Machine-learning estimates, not calculations

At the ML-predicted HSE06 level, Ge on Al's site next to W on Al's site in corundum (Al2O3) (remark: shallow levels aren't counted) shows a transition level for +3/+2 relative to the VBM of 2.95 eV.
According to ML-HSE06, F occupying one O site adjacent to Re substituting for Hf in polar orthorhombic HfO2 (remark: shallow levels aren't counted) has a 0/-1 thermodynamic level (from VBM) of 4.7 eV.
At the surrogate r2SCAN level, the S_C-V_C pair in the 0 charge state in SiC (P63mc) (4H) shows a migration barrier of 3.9 eV.
According to ML-HSE06, P on O's site next to Sn on Si's site in α-quartz SiO2 (remark: shallow levels aren't counted) has a position of the +3/+2 level above the VBM of 1.3 eV.